Estimates, from a fitted model

compound | ML-estimated thermal conductivity [W/(cm K)]
Si3Br0.371N3.339O0.22, 0.14
Yb2Er2Lu2Ge6O21, 0.036
AlTiMn2, 0.17
Sc1.6Yb0.4Si2O7, 0.054
CsHgO3, 0.009
Rb2AgBiBr6, 0.0037
CdO6OsSr2, 0.021
Rb6TePb4O9, 0.0066
Tl5Nb2S4H9, 0.033
Y2Si2S7 (C2/m, No. 12), 0.021
Gd2Ti2S7, 0.009
Mn(BiO2)2, 0.020
LaLiO2, 0.029
NaPrSe2, 0.023
Ba4ErB3O10, 0.016
TmScP, 0.13
Cu3Ag2Ir2S7, 0.013
Zn5SiS7, 0.025
NH4H2PS4, 0.012
KP2, 0.016
Ca1.008Mg0.9446Ni0.0394Fe0.005Mn0.003C2O6, 0.057
Y3In5O12, 0.073
Ba0.92Eu0.08ZrS3, 0.012
RbEu2I2Br3, 0.0073